Surrogate-model predictions

formula	space group	system	method	result
wurtzite GaN	-	Ge on Ga's site next to Hf on Ga's site	ML-estimated HSE06	binding energy for Ge_Ga(+1) + Hf_Ga(+1) → Ge_Ga–Hf_Ga(+2) -0.44 eV
zinc-blende GaSb	-	Si_Sb substitutional defect immediately neighbouring the Mg_Ga substitutional defect	ML-predicted HSE06	defect-pair binding energy for Mg_Ga(-1) + Si_Sb(-1) → Mg_Ga–Si_Sb(-2) -0.24 eV
β-Ga2O3	-	Sc on Ga's site next to Se on O's site	surrogate HSE06	neutral binding energy -0.23 eV
4H-SiC	-	Cl_C-Na_i complex	estimated HSE06	equilibrium binding energy at mid-gap -0.72 eV
rutile SnO2	-	Be_Sn-In_Sn pair	surrogate HSE06	binding energy (positive if they attract) (Be_Sn(-2) + In_Sn(-1) → Be_Sn–In_Sn(-3)) -0.62 eV
Hf0.5Zr0.5O2 in hafnia's polar orthorhombic form, with Hf and Zr in alternate (001) planes	-	complex of a Ga_Hf substitution and sodium on the hafnium site	surrogate HSE06	energy lowering upon pairing, Ga_Hf(-1) + Na_Hf(0) → Ga_Hf–Na_Hf(-1) 0.94 eV
ZB InP	-	single S atom replacing P and the Ca-on-In substitution side by side	estimated HSE06	binding energy (Fermi level at the conduction band's bottom) 0.64 eV
diamond cubic Si	Fd-3m	1NN complex of an interstitial C atom with the Cl interstitial	ML-estimated HSE06	equilibrium binding energy at mid-gap 1.71 eV
rutile TiO2	P42/mnm	first-neighbour pair formed by a single Be atom replacing Ti and the As_Ti substitutional defect	surrogate HSE06	pair binding energy (As_Ti(+1) + Be_Ti(+1) → As_Ti–Be_Ti(+2)) 0.28 eV
monoclinic HfO2	-	single Sn atom replacing Hf in the first coordination shell of Be on the Hf sublattice	surrogate HSE06	binding energy (positive if they attract) (Be_Hf(+1) + Sn_Hf(0) → Be_Hf–Sn_Hf(+1)) 0.38 eV
alpha-quartz SiO2	-	Li_i interstitial next to interstitial Na	ML-HSE06	charge-neutral pair binding energy 3.48 eV
bixbyite In2O3	-	single H interstitial and S at a site normally held by O on neighbouring sites	ML-HSE06	energy released by the reaction S_O(+2) + H_i(+1) → S_O–H_i(+3) -0.45 eV
hafnon, HfSiO4	-	La on the Hf sublattice and Sc at a site normally held by Si side by side	ML-estimated HSE06	binding energy when E_F lies at the conduction band's bottom -0.36 eV
cuprite Cu2O	-	nearest-neighbour configuration of substitutional Si on the O site and substitutional Te on the O site	ML-HSE06	pair binding energy for a Fermi level at the conduction band's bottom 0.32 eV
α-Al2O3	-	B_Al-Ca_Al pair	ML-predicted HSE06	fixed-charge binding energy (q = -3) -0.23 eV
m-ZrO2	-	calcium atom occupying a zirconium site paired with an extra, interstitial oxygen atom	ML-estimated HSE06	energy released by the reaction Ca_Zr(-2) + O_i(-2) → Ca_Zr–O_i(-4) -0.32 eV
InGaZnO4	P2/m	Ta on In's site next to a vacancy of Ga, an ordered alloy	ML-estimated HSE06	binding energy associated with Ta_In(+2) + v_Ga(0) → Ta_In–v_Ga(+2) 0.34 eV
fluorite CaF2	-	nearest-neighbour pair of N occupying one F site and the V_F defect	ML-predicted HSE06	charge-conserving binding energy for N_F(-2) + v_F(0) → N_F–v_F(-2) 0.22 eV
cubic Sc2O3	Ia-3	silver replacing a scandium atom next to iodine on the oxygen site	surrogate HSE06	binding energy at E_F = mid-gap 1.6 eV
cubic BN	-	Sb at a site normally held by B with S at a site normally held by N as its nearest neighbour	ML-predicted HSE06	neutral complex dissociation energy 1.51 eV
2H-WSe2	P63/mmc	Fe on W's site next to S on Se's site	ML-HSE06	energy lowering upon pairing, Fe_W(0) + S_Se(0) → Fe_W–S_Se(0) 0.07 eV
zinc-blende GaAs	F-43m	Na on Ga's site next to interstitial F	surrogate HSE06	binding energy at E_F = the valence band's top 0.97 eV
diamond-cubic Ge	Fd-3m	substitutional Cu on the Ge sublattice paired with Sn on the Ge site	ML-HSE06	binding energy (positive if they attract) (Fermi level at the conduction band's bottom) -0.08 eV
w-AlN	-	interstitial Cr next to Li on the Al sublattice	ML-predicted HSE06	defect-pair binding energy for Li_Al(-1) + Cr_i(+2) → Li_Al–Cr_i(+1) 3.08 eV
zinc-blende ZnSe	-	Te occupying one Se site next to Re on the Zn sublattice	ML-estimated HSE06	binding energy of the complex formed via Re_Zn(+1) + Te_Se(0) → Re_Zn–Te_Se(+1) 0.31 eV
fluorite CeO2	-	complex of C at a site normally held by Ce and the Na_i defect at nearest-neighbour separation	ML-HSE06	fixed-charge binding energy (q = +1) 0.88 eV
CuAu-I ordered InGaAs2	P-4m2	C on the Ga sublattice immediately neighbouring one Al atom in place of a host In atom, an ordered alloy	estimated HSE06	pair binding energy (Al_In(0) + C_Ga(+1) → Al_In–C_Ga(+1)) -0.06 eV
cubic yttrium(III) oxide	No. 206	fluorine replacing oxygen next to a vanadium interstitial defect	estimated DFT-HSE06	E_bind (positive if bound) for F_O[1+] + vanadium_i[3+] ⇌ (F_O-vanadium_i)[4+] -0.87 eV
wurtzite ZnO	P63mc	nearest-neighbor pair of antimony in place of one zinc atom and a copper atom occupying a zinc site	ML-predicted HSE06	binding energy with the Fermi level at the valence band's top -0.01 eV
hexagonal La2O3	P-3m1	W on La's site next to interstitial Be	ML-estimated HSE06	binding energy of the complex formed via W_La(-1) + Be_i(0) → W_La–Be_i(-1) 1.24 eV
zinc-blende SiGe	-	Ag_Ge-B_Si pair, an ordered alloy	estimated HSE06	binding energy of the complex formed via Ag_Ge(-1) + B_Si(-1) → Ag_Ge–B_Si(-2) -0.11 eV
molybdenite (MoS2)	P63/mmc	nearest-neighbour configuration of substitutional La on the Mo site and a vacancy left by a missing Mo atom	surrogate HSE06	binding energy (positive if they attract) (Fermi level at the valence band's top) 2.36 eV